Estimated by a model fitted to DFT

estimated r2SCAN predicts that P on interstitial sites in charge state +3 in Al2O3 (θ-phase) has a migration barrier of 1.92 eV.
ML-estimated HSE06 gives As in interstitial configuration in the +3 charge state in cuprite Cu2O a migration barrier of 0.89 eV.
ML-estimated r2SCAN predicts that interstitial cobalt diffusion in ZnSe (space group F-43m) (zinc-blende, charge +1) has a rate-limiting migration barrier of 0.44 eV.
ML-estimated HSE06 predicts that Mo(i)(+1) in zinc-blende InP has a migration barrier of 1.15 eV.
surrogate r2SCAN predicts that Mn migration by the interstitial mechanism in HfZrO4 (space group Pc) (ordered ferroelectric, charge +2) has an energy barrier for diffusion (excluding formation) of 2.4 eV.
ML-estimated r2SCAN gives Sn on interstitial sites with charge +4 in garnet Y3Al5O12 a kinetic barrier to long-range diffusion of 1.6 eV.
ML-r2SCAN predicts that Cd-site Y with an adjacent Cd vacancy [-1] in CdTe (space group F-43m) (zinc-blende) has a migration barrier of 1.3 eV.
ML-estimated HSE06 predicts that Br interstitial, q = -1 in zircon, ZrSiO4 has a migration barrier of 0.15 eV.